Estimates, from a fitted model

# ML-estimated thermal conductivity λ [W/(m K)]
AgInSm2Cs2S6 is 0.58
NbTi3S6 is 2.65
Fd-3m Sm2Hf2O7 is 1.94
KBaEuSeS4 is 1.06
RbAg9Te5 is 0.204
Sc0.54Yb1.46Ge2O7 is 3.47
SrHCl0.9Br0.1 is 1.61
Mg5Rb2Sb4 is 2.45
K2As is 1.10
Be0.03Zn0.97Se is 8.7
Cu3SiP7 is 3.88
W3ScRbO10 is 2.62
Co2NaSe2 is 2.71
rhombohedral ZrI0.6Cl0.4O0.43 (R-3m) is 1.92
Lu2Dy2Yb2Si6O21 is 4.25
Ru3NbLaSr8O18 is 1.34